Machine-learning estimates, not calculations

formula	space group	case	theory	remark	result
rhombohedral perovskite LaAlO3	-	Mo on Al's site next to Mo on La's site	ML-HSE06	shallow levels aren't counted	position of the 0/-1 level above the VBM 4.41 eV
Ag	-	Re_Ag-V_Ag pair, fcc	estimated r2SCAN	-	activation energy for migration 1 eV
wurtzite BeO	P63mc	Cl_O substitutional defect next to a single Cl atom replacing O	ML-predicted HSE06	shallow levels aren't counted	thermodynamic charge transition level (+2/0) from the valence band 7.36 eV
β-Ga2O3	-	Li on Ga's site next to interstitial Ga	ML-predicted HSE06	shallow levels aren't counted	CBM-referenced depth of ε(+3/+2) 3.91 eV
Si	-	+1 state of Hf_Si + V_Si complex, diamond-cubic	surrogate r2SCAN	-	migration barrier 2.24 eV
hexagonal La2O3	-	substitutional S on the O sublattice next to a La_i interstitial	ML-HSE06	-	binding energy of the pair in charge state +7 -1.37 eV
rutile TiO2	-	complex of Be on the Ti site and Be at a Ti site	ML-estimated HSE06	-	reaction energy gain for Be_Ti(-2) + Be_Ti(-2) → Be_Ti–Be_Ti(-4) -0.11 eV
beta-Si3N4	P63/m	B_Si-Fe_i pair	surrogate HSE06	shallow levels aren't counted	position of the +2/+1 level above the VBM 0.67 eV
ZrSiO4	I41/amd	Te on the O site paired with a O vacancy, q = +1, zircon-type	surrogate HSE06	-	migration barrier 3.74 eV
monoclinic HfO2	P21/c	Nb at a Hf site paired with a Te atom occupying an O site	ML-predicted HSE06	-	pair binding energy at total charge +5 -0.41 eV
monoclinic ZrO2	-	Mg substituting for Zr immediately neighbouring the Li_Zr substitutional defect	ML-predicted HSE06	-	binding energy (positive if they attract) (Fermi level at the host's own trapped hole's level) 0 eV
garnet Y3Al5O12	-	+2 state of the interstitial W atom	estimated r2SCAN	-	rate-limiting migration barrier 1.35 eV
3C-SiC	-	vacancy-assisted Au on C sites (with V_C) in the +1 charge state	ML-estimated r2SCAN	-	migration barrier 5.1 eV
zinc-blende GaAs	-	complex of a Si_Ga substitution and a Li interstitial	ML-HSE06	-	energy released by the reaction Si_Ga(+1) + Li_i(+1) → Si_Ga–Li_i(+2) -0.38 eV
wurtzite GaN	P63mc	F on N's site next to Sb on Ga's site	ML-HSE06	-	binding energy for F_N(0) + Sb_Ga(+2) + 2 e⁻ → F_N–Sb_Ga(0) 1.75 eV
cubic Y2O3	Ia-3	nearest-neighbour pair of the Ga_Y substitutional defect and one Ag atom in place of a host Y atom	ML-HSE06	shallow levels aren't counted	(0/-1) level measured from the valence band maximum 1.51 eV